Estimates, from a fitted model

# ML-estimated bandgap [eV]
Mn1.84Al0.32Si0.84S3.68O0.32: 3.0
Tb2Ti1.94C0.06O7: 3.5
RbAlZn2Se4: 3.0
HoNi0.782Pt0.138Sb: 0.13
Zn0.97InGaFe0.03O4: 3.2
RbBr0.85Cl0.15O3: 5.3
Rb2Mn3B2S10: 2.3
Cs2AgBiBr3.4I2.6: 2.1
RbSbO2: 3.0
AlGeO4: 5.9
TiO1.9Te0.1: 1.9
Mn0.92Co0.08Te2: 0.76
K20Li5Sb9W: 1.0
AgRhOAsO4: 1.3
CsTe2O4F5: 4.0
Ni3SbSCl7: 2.2